{"formula": "rhombohedral TlK₂UCl₆", "sg": "R3", "xc": "ML-r2SCAN+U", "me* [mₑ]": 2.8}
{"formula": "triclinic ordered GaTe₀.₅S₂.₅", "sg": "P1", "xc": "ML-r2SCAN+rVV10, without spin-orbit coupling, over all directions", "me* [mₑ]": 0.85}
{"formula": "Li2ReBr6", "sg": "R-3", "xc": "ML-r2SCAN+rVV10", "me* [mₑ]": 3.8}
{"formula": "monoclinic C₁₀H₁₂N₄O₅S₂Zn", "sg": "C2/c", "xc": "ML-r2SCAN+rVV10", "me* [mₑ]": 6.1}
{"formula": "MnHgBF8", "sg": "P63/m", "xc": "ML-r2SCAN+U", "me* [mₑ]": 3.0}
{"formula": "monoclinic Cu₂NiV₃O₈", "sg": "C2", "xc": "ML-r2SCAN+U", "me* [mₑ]": 5.4}
{"formula": "tetragonal NaAgO", "sg": "I4/mmm", "xc": "ML-r²SCAN", "me* [mₑ]": 0.64}
{"formula": "Ac2Te2O5", "sg": "C2/c", "xc": "ML-r²SCAN", "me* [mₑ]": 0.76}
{"formula": "rhombohedral BaZn(CO₃)₂", "sg": "R3", "xc": "ML-r2SCAN+rVV10", "me* [mₑ]": 0.80}
{"formula": "Pb2CaUO6", "sg": "P21/c", "xc": "ML-HSE06 with spin-orbit coupling where it matters, over all directions", "me* [mₑ]": 22.0}
{"formula": "monoclinic Ba₂Sn₃O₈", "sg": "C2/m", "xc": "ML-r²SCAN", "me* [mₑ]": 0.37}
{"formula": "monoclinic C₁₁H₁₄N₂O", "sg": "C2/c", "xc": "ML-r²SCAN", "me* [mₑ]": 4.8}